Values estimated by a neural network for real and hypothetical materials.

Calculations on P3TeF in P21/c with ML-r2SCAN+rVV10 yield a crystal binding energy relative to isolated atoms of 3.36 eV/atom.

Calculations on Pt2ZrSn in Fm-3m with ML-r2SCAN yield a magnetization M of 0.000 μB/atom.